Surrogate-model predictions.

formula  symmetry  case  theory  remark  transition level above valence band (0/-1) [eV]
orthorhombic AsCdPSn  I212121  Al_Sn  ML-r2SCAN with HSE06 band edges  further charges may be stable  0.01
orthorhombic HfO2  Pbca  V_Hf  ML-r2SCAN with HSE06 band edges  further charges may be stable  1.50